# Estimates from a network trained on simulations for materials that may not exist (not simulated directly)

Compound; Method; Remark; Average nearest-neighbor bond length [Å]
glassy Si0.35Te0.54Se0.11; ML-r2SCAN+rVV10; a learned potential made the glass; 2.492